* triclinic Ge2 Mg1 Na2 O24 Pb6 Sc4 (space group P-1, triclinic): ML-r2SCAN modulus of rigidity 52 GPa